Machine-learning estimates, not calculations

θ-Al2O3 (C2/m), complex formed by an interstitial vanadium atom and a nitrogen-on-oxygen substitution | surrogate HSE06 | complex binding energy for (N_O–vanadium_i)^- formed from N_O^- + vanadium_i^0 (positive = bound) 0.43 eV
antiferrodistortive SrTiO3, complex formed by a lutetium-on-strontium substitution and an aluminum-on-strontium substitution | ML-HSE06 | complex binding energy for neutral pair from neutral constituents (positive = bound) -0.15 eV
SiC (F-43m), Ru migration by the vacancy mechanism, 3C, on C's site, paired with a vacancy of C, charge +2 | ML-estimated HSE06 | migration barrier 6.39 eV
InP (F-43m), interstitial gold diffusion, zinc-blende, singly positive | surrogate r2SCAN | migration barrier 0.7 eV
baddeleyite (ZrO2), complex formed by an oxygen self-interstitial and an interstitial fluorine atom | surrogate HSE06 | complex binding energy for (F_i–O_i)^+ formed from F_i^0 + O_i^+ (positive = bound) 1.04 eV
cubic diamond (C), complex formed by an interstitial vanadium atom and a substitutional oxygen impurity | surrogate HSE06 | complex binding energy for neutral pair from neutral constituents (positive = bound) 5.27 eV
HfO2 (Pca21), Mo on Hf's site next to Ti on Hf's site | surrogate HSE06 | complex binding energy for Fermi level at the conduction band minimum (positive = bound) -1.21 eV
LiTaO3 (R3c), interstitial iron diffusion, rhombohedral, net charge 0 | ML-estimated r2SCAN | migration barrier 0.87 eV